Approximate values from a learned model for materials that may not exist (not simulated directly).

Calculations on a-Ge26S42Se15Te17 with ML-r2SCAN with HSE06's shift (remark: a learned potential made the glass; this method failed a lab check) yield an estimated Tauc optical gap of 1.46 eV. With ML-r2SCAN with HSE06's shift, we obtain for a-Si0.83Y0.17OxNy (N/(N+O) = 0.35) (remark: a learned potential made the glass; this method failed a lab check) an estimated Tauc optical gap of 5.04 eV. With ML-r2SCAN with HSE06's shift, we obtain for amorphous La25In13Te38Se24 (remark: a learned potential made the glass; this method failed a lab check) an estimated Tauc optical gap of 1.56 eV. With ML-r2SCAN with HSE06's shift, we obtain for amorphous Zr58Bi24Sr18 oxide (remark: a learned potential made the glass; this method failed a lab check) an estimated Tauc optical gap of 3.96 eV. Calculations on amorphous Al55Si32Li8Sr5 oxide with ML-r2SCAN with HSE06's shift (remark: a learned potential made the glass; this method failed a lab check) yield an estimated Tauc optical gap of 6.09 eV. With ML-r2SCAN with HSE06's shift, we obtain for a-HfO2-SiO2-ZrO2-MgO (31 mol% SiO2, 8 mol% MgO and 7 mol% ZrO2, balance HfO2) (remark: a learned potential made the glass; this method failed a lab check) an estimated Tauc optical gap of 5.69 eV. Calculations on a-In4Se89Sn7 with ML-r2SCAN with HSE06's shift (remark: a learned potential made the glass; this method failed a lab check) yield an estimated Tauc optical gap of 1.30 eV. With ML-r2SCAN with HSE06's shift, we obtain for a-Ag22S17Se42Te19 (remark: a learned potential made the glass; this method failed a lab check) an estimated Tauc optical gap of 0.63 eV. Calculations on a-Na7Sb28Se60Sn5 with ML-r2SCAN with HSE06's shift (remark: a learned potential made the glass; this method failed a lab check) yield an estimated Tauc optical gap of 1.37 eV. Calculations on a-Y2O3-TiO2-SiO2 (22.2 mol% TiO2 and 19 mol% SiO2, balance Y2O3) with ML-r2SCAN with HSE06's shift (remark: a learned potential made the glass; this method failed a lab check) yield an estimated Tauc optical gap of 4.63 eV. Calculations on a-As10Pb12S59Se19 with ML-r2SCAN with HSE06's shift (remark: a learned potential made the glass; this method failed a lab check) yield an estimated Tauc optical gap of 1.57 eV. With ML-r2SCAN with HSE06's shift, we obtain for a-Si0.9Al0.1OxNy (N/(N+O) = 0.66) (remark: a learned potential made the glass; this method failed a lab check) an estimated Tauc optical gap of 4.95 eV. Calculations on a-Ge52Sb7Se9Te32 with ML-r2SCAN with HSE06's shift (remark: a learned potential made the glass; this method failed a lab check) yield an estimated Tauc optical gap of 0.38 eV. Calculations on a-As22Ga5Se73 with ML-r2SCAN with HSE06's shift (remark: a learned potential made the glass; this method failed a lab check) yield an estimated Tauc optical gap of 1.48 eV. With ML-r2SCAN with HSE06's shift, we obtain for a-Ga25Ge53Se22 (remark: a learned potential made the glass; this method failed a lab check) an estimated Tauc optical gap of 0.74 eV. Calculations on a-Si0.96Al0.04OxNy (N/(N+O) = 0.28) with ML-r2SCAN with HSE06's shift (remark: a learned potential made the glass; this method failed a lab check) yield an estimated Tauc optical gap of 5.62 eV. With ML-r2SCAN with HSE06's shift, we obtain for Al70As18Pb12 metallic glass (remark: a learned potential made the glass; this method failed a lab check) an estimated Tauc optical gap of 1.59 eV. With ML-r2SCAN with HSE06's shift, we obtain for a-Se11Si5Te84 (remark: a learned potential made the glass; this method failed a lab check) an estimated Tauc optical gap of 0.57 eV. Calculations on amorphous B55Mg45 oxynitride with 22% N with ML-r2SCAN with HSE06's shift (remark: a learned potential made the glass; this method failed a lab check) yield an estimated Tauc optical gap of 5.46 eV. With ML-r2SCAN with HSE06's shift, we obtain for a-Y0.82Si0.12La0.06O1.56 (remark: a learned potential made the glass; this method failed a lab check) an estimated Tauc optical gap of 5.43 eV. With ML-r2SCAN with HSE06's shift, we obtain for a-Y2O3-Ta2O5-HfO2 (31.9 mol% HfO2 and 26.9 mol% Ta2O5, balance Y2O3) (remark: a learned potential made the glass; this method failed a lab check) an estimated Tauc optical gap of 5.04 eV. With ML-r2SCAN with HSE06's shift, we obtain for amorphous Sc57Se43 oxynitride with 43% N (remark: a learned potential made the glass; this method failed a lab check) an estimated Tauc optical gap of 3.36 eV. With ML-r2SCAN with HSE06's shift, we obtain for a-Al2O3-SiO2-CaO (31.3 mol% SiO2 and 19.4 mol% CaO, balance Al2O3) (remark: a learned potential made the glass; this method failed a lab check) an estimated Tauc optical gap of 5.93 eV. With ML-r2SCAN with HSE06's shift, we obtain for amorphous Si75B25 oxynitride with 60% N (remark: a learned potential made the glass; this method failed a lab check) an estimated Tauc optical gap of 4.85 eV.